C11H9CeF2O7 (P-1) by ML-r2SCAN+rVV10 -> distance to the next valence band of its spin 0.033 eV
C$_{8}$H$_{8}$ClN$_{3}$O$_{5}$Ru (P$\bar{1}$, no. 2) by ML-r2SCAN+rVV10 -> distance to the next valence band of its spin 0.022 eV
VP$_{3}$O$_{9}$ (Pccn, no. 56) by ML-r2SCAN+U -> distance to the next valence band of its spin 0.000 eV
CrTiSnO$_{6}$ (P4$_{2}$nm, no. 102) by ML-r2SCAN+U -> distance to the next valence band of its spin 0.005 eV
Fr2NaCrH6 (Fm-3m) by ML-DFT-r2SCAN -> distance to the next valence band of its spin 0.000 eV
SrLa2MnO6 (Pc) by ML-r2SCAN+U -> distance to the next valence band of its spin 0.002 eV
K2CeCoO4 (I-4) by ML-r2SCAN+U -> distance to the next valence band of its spin 0.082 eV
Fr$_{2}$Y$_{3}$TlCu$_{3}$O$_{9}$ (C2, no. 5) by ML-DFT-r2SCAN -> distance to the next valence band of its spin 0.082 eV
NaUBr$_{2}$N (P4/nmm, no. 129) by ML-DFT-r2SCAN -> distance to the next valence band of its spin 0.005 eV
TlMnErF$_{6}$ (P2$_{1}$2$_{1}$2$_{1}$, no. 19) by ML-r2SCAN+U -> distance to the next valence band of its spin 0.001 eV
MnHPO$_{3}$ (P2$_{1}$/c, no. 14) by ML-DFT-r2SCAN -> distance to the next valence band of its spin 0.003 eV
inverse spinel NiAl$_{2}$O$_{4}$ (Imma, no. 74) by ML-r2SCAN+U -> distance to the next valence band of its spin 0.143 eV
Cs$_{2}$Np$_{2}$O$_{7}$ (C2/m, no. 12) by ML-DFT-r2SCAN -> distance to the next valence band of its spin 0.435 eV
Na$_{4}$FeNbO$_{6}$ (C2, no. 5) by ML-r2SCAN+U -> distance to the next valence band of its spin 0.015 eV
V2F7 (C2/m) by ML-r2SCAN+U -> distance to the next valence band of its spin 0.023 eV
K1 Li1 S11 Sm3 U2 (I4/mcm) by ML-DFT-r2SCAN -> distance to the next valence band of its spin 0.008 eV
Ge$_{19}$H$_{13}$FeNO$_{5}$ (C2/c, no. 15) by ML-r2SCAN+rVV10 -> distance to the next valence band of its spin 0.019 eV
NaCuMgTiO$_{4}$ (P2$_{1}$/m, no. 11) by ML-r2SCAN+U -> distance to the next valence band of its spin 0.032 eV
V$_{3}$CaF$_{6}$ (Pmm2, no. 25) by ML-r2SCAN+U -> distance to the next valence band of its spin 0.024 eV
Cs$_{3}$TlCr$_{4}$O$_{8}$ (P4$_{2}$mc, no. 105) by ML-r2SCAN+U -> distance to the next valence band of its spin 0.024 eV
Au(PuF$_{4}$)F (P4/n, no. 85) by ML-DFT-r2SCAN -> distance to the next valence band of its spin 0.026 eV
La$_{2}$MgCoO$_{6}$ (R$\bar{3}$, no. 148) by ML-r2SCAN+U -> distance to the next valence band of its spin 0.039 eV
BaMn$_{2}$CrSi$_{2}$O$_{9}$ (C2, no. 5) by ML-r2SCAN+U -> distance to the next valence band of its spin 0.070 eV
FrNiGaF$_{6}$ (Imma, no. 74) by ML-r2SCAN+U -> distance to the next valence band of its spin 0.118 eV